* Ga3YS6(010) surface [Imm2]: ML-r2SCAN+rVV10 IP 6.75 eV
* PbAs2Se4(01-18) surface [R-3m]: ML-r2SCAN+rVV10 IP 5.09 eV
* aluminum nitride (AlN) [P63mc], (21-30) slab: ML-r2SCAN+rVV10 IP 5.83 eV
* ordered CdTe0.25S0.75(010) surface [Pmn21]: ML-r2SCAN+rVV10 IP 5.96 eV